## amorphous As74Ta21Ti5 oxynitride with 25% N
ML-DFT-r2SCAN results
remark: a learned potential made the glass
form. energy: -1.75 eV/atom

## TiNbC2 (space group R-3m)
ML-DFT-r2SCAN results
resistivity ρ at 300 K: 18.6 μΩ·cm